Properties predicted by machine learning for materials that may not exist (not calculations):

Ga (010) in contact with TaC (001) (rock salt structure) by ML-r2SCAN+rVV10 (remark: this method failed a lab check) => work of separation 1.60 J/m²
CaY2Ga2Ag2Se8 [R3] by ML-r2SCAN+rVV10 => estimated band gap 1.78 eV
Cr₃Ga/Si (001) Schottky contact, with segregated Ga by ML-r2SCAN with HSE06 band edges (remark: this method failed a lab check) => electron barrier 0.53 eV
1L arsenene contacted by Cd (0001) by ML-r2SCAN+rVV10 with HSE06 band edges (remark: this method failed a lab check) => electron barrier 0.49 eV
rhombohedral RaUO₄ [No. 166] by ML-r2SCAN => hole mass 2.11 m_e
monoclinic Mg₃Fe₅F₁₈ [No. 15] by ML-HSE06 => electronic permittivity 2.37
ZnGeAs₂ (110) grown on As₂Se₃ (010) by ML-r2SCAN+rVV10 with HSE06 band edges => valence offset (film less substrate) 0.79 eV
hexagonal Mn₃Bi [No. 194] by ML-r2SCAN => plasma frequency 3.17 eV
CaFe6Sn2 [P4/mmm] by ML-r2SCAN => plasma frequency 3.96 eV
monoclinic C₆H₂₂N₂O₆P₂ [No. 14] by ML-r2SCAN+rVV10 => mean electron mass 1.06 electron masses
Be2SnSiAs4 [I-4], Ge on Si's site by an ML model of the study of a defect (r2SCAN, against HSE06's band edges) (remark: further charges may be stable) => defect's formation energy in mid-gap, under the growth that favours it -0.01 eV
junction between In₀.₁₈₇₅Al₀.₆₈₇₅Ga₀.₁₂₅N and In₀.₁₂₅Al₀.₄₃₇₅Ga₀.₄₃₇₅N on a (101̄0) GaN substrate by ML-HSE06+SOC (remark: this method failed a lab check) => hole barrier from the first layer into the second -0.15 eV
orthorhombic Ba₂CdAs₂ [No. 62] by ML-r2SCAN => electronic permittivity by r2SCAN 9.7
1L HfSe₂ contacted by Pt (100) by ML-r2SCAN+rVV10 => unrelaxed work of separation 1.46 J/m²
cubic Ge(SeO₃)₂ [No. 205], H interstitial by ML-HSE06 (remark: further charges may be stable) => transition level above valence band (0/-1) 4.15 eV
hafnium aluminum lutetium oxide glass (Al/(Hf+Al+Lu) = 0.31, Lu/(Hf+Al+Lu) = 0.28) by ML-r2SCAN+rVV10 (remark: a learned potential made the glass) => Young's modulus 139 GPa
Fe-B-Si glass (37 at.% B and 8 at.% Si, balance Fe) by ML-r2SCAN (remark: a learned potential made the glass) => density 6.62 g/cm³
Ca5AuGa2 [I4/mcm] by ML-r2SCAN => energy of formation -0.50 eV per atom
rhombohedral Bi₃InSe₆ [No. 160], antisite Bi on the Se sublattice, in the growth that favours it most by ML-r2SCAN+rVV10 with HSE06 band edges (remark: further charges may be stable) => formation energy with Fermi level in mid gap 0.67 eV
hexagonal Ir₂Pt₃Tl₂ [No. 194] by ML-r2SCAN => plasma frequency 3.66 eV
crystalline V₃ZrC₄/a-HfO₂ by ML-r2SCAN (remark: a learned potential made the glass; this method failed a lab check) => effective work function 4.37 eV
Cs3U3SnS8 [R-3m], Cs and Sn on each other's sites, charge: 0 by ML-r2SCAN+rVV10 => energy to exchange two nearby atoms 1.14 eV
orthorhombic Ca₂AuHf₄Si₃ [No. 47], Si and Hf on each other's sites, charge: 0 by ML-r2SCAN => energy to exchange two nearby atoms 2.58 eV
Pm-3m TlBr(110) on P3121 BeF2(10-11) by ML-r2SCAN+rVV10 with HSE06 band edges => valence offset (film less substrate) 5.76 eV